ZnTaWN3 in R3m, no. 160 | ML-r²SCAN | plasma frequency 1.99 eV
Sc6RhAg in P-31c, no. 163 | ML-r²SCAN | ρ(300 K) 179 micro-ohm cm
Cs2Rb2TcGe2I8Br4 in P3, no. 143 | ML-r2SCAN+rVV10 | m_h 0.71 mₑ
amorphous Ta0.9Sr0.1O2.35–4H-SiC interface | ML-r2SCAN with hybrid band edges (remark: a learned potential made the glass; this method failed a lab check) | conduction band offset (CBO, barrier for electrons) 0.34 eV
amorphous 48.1La2O3·40.6Ga2O3·11.3MgO | ML-HSE06 (remark: a learned potential made the glass) | predicted band gap including tail states 4.72 eV
Ga3O3(PO4) in R3m, no. 160, germanium atom occupying a gallium lattice site (GeGa) | ML-r2SCAN with HSE06 band edges (remark: further charges may be stable) | charge-state transition level (0/+1) referenced to the VBM 5.02 eV
Cd(0001)/PtSe2 monolayer contact | ML-r2SCAN+rVV10 with HSE06 band edges (remark: this method failed a lab check) | Φ_Bn 0.55 eV
amorphous Ge29Si21Te22Se28 | ML-r2SCAN with HSE06's shift (remark: a learned potential made the glass; this method failed a lab check) | predicted Tauc optical gap 0.97 eV
Zr3Au2Zn in P4/mmm, no. 123 | ML-r²SCAN | plasma frequency 4.14 eV
YZnAl in Cmcm, (001) surface | ML-r2SCAN+rVV10 | electron work function 3.65 eV
Ga4As3P in P-43m, interstitial H, in the growth that favours it most | ML-r2SCAN with HSE06 band edges (remark: further charges may be stable) | ΔH_f (E_F = E_VBM + E_g/2) 2.19 eV
Ta3ZnC in Cmcm, no. 63 | ML-r²SCAN | shear modulus G 112 GPa